# Learned estimates of DFT results for possibly hypothetical materials

- YCu6Au in P4/mmm: ML-r²SCAN reflectance (650 nm) 65.2 %
- SrAg8Ta4 in I4/mmm: ML-r²SCAN reflectance (650 nm) 59.1 %